Estimates for ideal, clean interfaces

I4/mcm Mo5Ge3(101) on R-3c RhF3(01-12) by ML-estimated r2SCAN+rVV10 (remark: this method failed a lab check: work of separation) → work of separation 2.9 J/m²
ThO2 (111) (Fm-3m)/BaAgP (0001) (P6_3/mmc) stack by ML-estimated r2SCAN+rVV10 → work of separation 0.4 J/m²
AuSn (0001) (P6_3/mmc)/Ca3SiO (110) (Pnma) stack by ML-estimated r2SCAN+rVV10 (remark: this method failed a lab check: work of separation) → work of separation 1.9 J/m²
MoSi2 (110) (I4/mmm)/NdHg (100) (Pm-3m) stack by ML-estimated r2SCAN+rVV10 → work of separation 2.7 J/m²
YNiBi (100) (F-43m)/SnO2 (110) (P4_2/mnm) stack by ML-estimated r2SCAN+rVV10 → work of separation 1.9 J/m²
O-terminated delafossite-type PdCoO2 (0001)/Zr (0001) interface by ML-estimated r2SCAN+rVV10 (remark: this method has passed no lab check, and failed one on pairs that react) → work of separation 6.1 J/m²
Ru (10-10) (P6_3/mmc)/AlF3 (11-20) (R-3c) stack by ML-estimated r2SCAN+rVV10 (remark: this method failed a lab check: work of separation) → work of separation 0.6 J/m²
Ba3SnO (100) (Pm-3m)/Cu2ZnSnS4 (100) (I-4) stack by ML-estimated r2SCAN+rVV10 (remark: this method failed a lab check: work of separation) → work of separation 2.2 J/m²
F-43m CdS(110) on Fm-3m RbI(110) by ML-estimated r2SCAN+rVV10 → work of separation 0.3 J/m²
Pm-3n Mo3Ge(110) on F-43m InP(110) by ML-estimated r2SCAN+rVV10 (remark: this method failed a lab check: work of separation) → work of separation 3.3 J/m²
P6222 TaGe2(10-10) on P63/mmc ZrNi3(10-11) by ML-estimated r2SCAN+rVV10 → work of separation 4.1 J/m²
Ta2GaC (0001) (P6_3/mmc)/ThOTe (001) (P4/nmm) stack by ML-estimated r2SCAN+rVV10 (remark: this method failed a lab check: work of separation) → work of separation 1.5 J/m²